Machine-learning estimates, not calculations

With surrogate HSE06, we obtain for the N interstitial immediately neighbouring one Mn atom in an interstitial position in wurtzite GaN (remark: shallow levels aren't counted) a transition level above valence band (+3/+2) of 0.51 eV.
With estimated HSE06, we obtain for one Sb atom in place of a host Zn atom directly beside Sn at a site normally held by Zn in zinc-blende ZnS (remark: shallow levels aren't counted) a thermodynamic +3/+1 level above the valence band of 1.47 eV.
Calculations on a complex of one F atom in an interstitial position and the Re-on-Hf substitution at nearest-neighbour separation in HfO2 (Pca21) with ML-estimated HSE06 (remark: shallow levels aren't counted) yield a E(-4/-5) − E_VBM of 5.61 eV.
With ML-estimated HSE06, we obtain for an extra Ga atom between lattice sites immediately neighbouring one Mn atom in place of a host Ga atom in β-Ga2O3 (remark: shallow levels aren't counted) a +2/+1 thermodynamic level (from VBM) of 4.15 eV.
Calculations on Li on Si's site next to P on Si's site in α-quartz SiO2 (P3221) with ML-HSE06 (remark: shallow levels aren't counted) yield a transition level for 0/-1 relative to the VBM of 2.85 eV.
With ML-predicted HSE06, we obtain for C on Ga's site next to N on As's site in zinc-blende GaAs (F-43m) (remark: shallow levels aren't counted) a ε(0/-1) − E_V of 0.98 eV.
Calculations on Se in place of one O atom paired with interstitial Fe in rutile SnO2 (P42/mnm) with estimated HSE06 (remark: shallow levels aren't counted) yield a +3/+2 level, VBM-referenced of 0.71 eV.
Calculations on substitutional Mg on the Si sublattice next to a Zn_Si substitution in 4H-SiC with ML-predicted HSE06 (remark: shallow levels aren't counted) yield a transition level above valence band (-1/-2) of 1.07 eV.
Calculations on one Ag atom in place of a host Zr atom and the Sn-on-Zr substitution side by side in monoclinic ZrO2 (P21/c) with ML-HSE06 (remark: shallow levels aren't counted) yield a +1/0 level relative to the VBM of 0.52 eV.
Calculations on an empty N lattice site as a nearest neighbour of substitutional Mn on the Al site in wurtzite AlN with ML-HSE06 (remark: shallow levels aren't counted) yield a +2/+1 charge-state transition energy above the VBM of 1.15 eV.
Calculations on the Ag_Si-Cr_i pair in silicon with surrogate HSE06 (remark: shallow levels aren't counted) yield a thermodynamic +1/0 level above the valence band of 0.41 eV.
With surrogate HSE06, we obtain for the C-on-N substitution and the C_Si substitutional defect on neighbouring sites in β-Si3N4 (remark: shallow levels aren't counted) a ε(+2/+1) − E_V of 0.46 eV.